Estimates, from a fitted model

For each compound: ML-estimated highest phonon frequency [cm⁻¹]; ML-estimated T_m [K]
ZnCo₃O₆ 690 1530
NaZnO₂ 680 1242
Li₀.₁Ni₀.₉CN₂ 2200 1252
CdN₃ 2000 659
CrMoSe₅ 370 1058
SrGe₃IrO₉ 910 1534
Li₀.₉₅Zn₀.₀₅NbO₃ 850 1499
SmSFO₄ 1300 1151
KTl2I7 160 534
Al3B4GaO12 1300 1462
EuFe1.8P1.9Rh0.1 390 1542
FeO₂Pd 690 1685
InGaCu₀.₉₅K₀.₀₅S₃.₅ 380 1243
BaNb₃Ga₄Ag₃O₁₆ 860 1473
Fe₂S₄Sr (space group Pnma) 420 1224
TmCo₃(GaO₃)₄ 730 1778
Pr₁₀Ga₅Cl₄ (space group I4/mcm) 230 1396
MnV₄Se₈ 320 1341
Tl3Te3As 190 573
KNb2CsO6 780 1404
LuIr₁₂ 210 2623
KHSe 2300 572
K₂.₇Ag₀.₃NaCr₂O₈ (space group P3̄m1) 940 946
Er2Te3O9 780 1315
Ca₀.₇Eu₀.₃O₆ 1300 596
MoP2H2O7 2200 770
KEr₀.₁Sc₀.₉S₂ 340 1739
K₃GaZn₃F₁₂ 570 1021
Zn₀.₇₁₄In₀.₀₀₅₉Ga₀.₁₈₉₂S 370 1658
Tl₂Co₃S₂ (space group R3̄m) 380 986
Pr₁.₉₈Ce₀.₀₂AlH₃.₉ (space group I4/mcm) 1200 1282
Y₂HgS₄ 340 1672